formula & space group & case & theory & remark & result \\
\hline
Rb$_2$MoSeCl$_5$ & #107 & - & ML-r2SCAN+U+rVV10 & - & m$_{e}$* 2.18 m_0 \\
TlY$_{3}$C(210) surface & Pm-3m & - & ML-r2SCAN & - & electron work function 2.97 eV \\
GaAs$_{1-x}$P$_{x}$ (x = 0.0625)/Al$_{x}$Ga$_{1-x}$P (x = 0.1875) heterostructure, pseudomorphic on GaAs$_{0.375}$P$_{0.625}$(001) & - & - & ML-HSE06 + spin-orbit coupling & this method failed a lab check & conduction band discontinuity ΔE$_{c}$ (positive if higher in Al$_{0.1875}$Ga$_{0.8125}$P) -0.10 eV \\
Ta2B on CdS(000-1) & - & - & ML-r2SCAN & - & interfacial energy σ 0.60 J/m^2 \\
a-Si$_{2}$Y$_{2}$O$_{7}$ on InAs & - & - & ML-r2SCAN with hybrid band edges & a learned potential made the glass; this method failed a lab check & conduction band discontinuity ΔE$_{c}$ (positive if higher in Si$_{2}$Y$_{2}$O$_{7}$) 4.08 eV \\
Tc$_{2}$Cu$_{3}$NaO$_{6}$ & C2/m & - & ML-r2SCAN+U & - & high-frequency dielectric constant 7.56 \\
AuMn on top of a-Al$_{2}$O$_{3}$ & - & - & ML-r2SCAN & a learned potential made the glass; this method failed a lab check & effective work function (EWF) 4.70 eV \\
Ni$_{4}$Tc$_{4}$AmSb$_{7}$O$_{24}$ & C2/c & - & ML-r2SCAN+U & without LO-TO splitting & ω$_{max}$(Γ) 771 cm^-1 \\
WMg$_{3}$N$_{4}$ & Pmn2$_{1}$ & N self-interstitial & ML-HSE06 & further charges may be stable & acceptor ionization energy (−/0) 2.77 eV \\
amorphous Zr63Hf32Ba5 oxide & - & - & ML-r2SCAN+rVV10 & a learned potential made the glass & density ρ 6.71 g/cm3 \\
TaMoN on Ga2AsP(110) & - & - & ML-r2SCAN & - & interfacial energy σ 0.57 J/m^2 \\
V$_{5}$Si$_{3}$(110) [I4/mcm] on top of IrO$_{2}$(100) [P4$_{2}$/mnm] & - & - & ML-r2SCAN+rVV10 & this method failed a lab check & work of separation per unit area 5.59 J/m^2 \\
Nb$_{22.7}$Si$_{4.4}$Zr$_{2.4}$O$_{70.5}$ glass & - & - & ML-r2SCAN+rVV10 & a learned potential made the glass & modulus of elasticity in tension 67 GPa \\
Sm$_{3}$Co$_{4}$Sb$_{18}$Ir$_{8}$(310) surface & I-42m & - & ML-r2SCAN+rVV10 & - & specific surface energy 1.36 J/m^2 \\
Ca2GaSn2 & Cmc21 & - & ML-r2SCAN+rVV10 & - & plasma energy 2.97 eV \\
Sr$_{2}$GeNbO$_{6}$ & Fm-3m & - & ML-r2SCANh & - & static dielectric constant κ 26.0 \\
Y$_{6}$Ca$_{2}$BaCsTe$_{7}$ & P4/nmm & - & ML-r2SCAN & - & heat of formation -1.48 eV atom⁻¹ \\
Cd2InOsO6 & P21/c & - & ML-HSE06 & - & high-frequency dielectric constant 5.61 \\
WC-type ruthenium monoboride & - & paired B-on-Ru and Ru-on-B antisites, charge: 0 & ML-r2SCAN & - & ΔE for site exchange of a nearby atom pair 9.83 eV \\
Al$_{2}$InMg & P4/mmm & - & ML-r2SCAN & - & heat of formation 0.06 eV atom⁻¹ \\
yttrium-boron-carbon glass (7 at.% Y, 52 at.% B and 41 at.% C, density 2.197 g/cm³) & - & - & ML-r2SCAN+rVV10 & a learned potential made the glass & formation energy E$_{f}$ 0.13 eV atom⁻¹ \\
SnCuLiTe$_{2}$ & Pnma & paired Sn-on-Cu and Cu-on-Sn antisites, charge: 0 & ML-r2SCAN & - & ΔE for site exchange of a nearby atom pair 1.48 eV \\
RuB$_{2}$(110) [Pmmn] on top of SrMg$_{2}$As$_{2}$(0001) [P-3m1] & - & - & ML-r2SCAN+rVV10 & this method failed a lab check & work of separation per unit area 1.36 J/m^2 \\
TaNa$_{2}$CsP$_{8}$ & P4/nnc & substitutional Fe on the Ta site & ML-HSE06 & further charges may be stable & acceptor ionization energy (−/0) 0.69 eV \\